Surrogate-model predictions

Formula & Symmetry & Case & Theory & Remark & Result \\
\hline
monoclinic HfO2 & P21/c & Mn on Hf's site next to Se on O's site & ML-estimated HSE06 hybrid DFT & shallow levels aren't counted & transition level above valence band (+5/+4) 1 eV \\
3C-CSi & F-43m, cubic & Cr interstitial paired with a Sb-on-C substitution (Cr_i–Sb_C) & ML-estimated HSE06 hybrid DFT & shallow levels aren't counted & transition level above valence band (+2/+1) 1.53 eV \\
monoclinic ordered Hf0.5Zr0.5O2 & Pc, monoclinic & La-on-Hf substitution paired with a Cu-on-Zr substitution (La_Hf–Cu_Zr), chemically ordered alloy & ML-estimated HSE06 hybrid DFT & shallow levels aren't counted & transition level above valence band (-3/-4) 3.27 eV \\
alpha-quartz O2Si & - & P-on-O substitution paired with a F-on-O substitution (P_O–F_O) & estimated HSE06 hybrid DFT & shallow levels aren't counted & transition level above valence band (+2/+1) 1.61 eV \\